Predictions of a model fitted to DFT for materials that may not exist (not simulated directly)

With ML-r²SCAN, we obtain for amorphous C46B28H19N7 at 2.899 g/cm³ (remark: a learned potential made the glass) a static relative permittivity of 11.
Calculations on amorphous tin hafnium oxide (Hf/(Sn+Hf) = 0.36) with ML-r²SCAN (remark: a learned potential made the glass) yield a static relative permittivity of 16.
Calculations on amorphous SiBZrOx (Si:B:Zr = 68:17:15) with ML-r²SCAN (remark: a learned potential made the glass) yield a static relative permittivity of 5.0.
Calculations on amorphous Al61Hf24Ti15 oxide with ML-r²SCAN (remark: a learned potential made the glass) yield a static relative permittivity of 13.
With ML-r²SCAN, we obtain for amorphous Si76Co24 oxynitride with 55% N (remark: a learned potential made the glass) a static relative permittivity of 8.
Calculations on amorphous Ge–Te–S (48 at.% Ge, 25 at.% Te and 27 at.% S) with ML-r²SCAN (remark: a learned potential made the glass) yield a static relative permittivity of 24.
Calculations on amorphous Mo46Ti30Zr24 oxide with ML-r²SCAN (remark: a learned potential made the glass) yield a static relative permittivity of 18.
Calculations on amorphous AlSiHfOx (Al:Si:Hf = 40:30:30) with ML-r²SCAN (remark: a learned potential made the glass) yield a static relative permittivity of 9.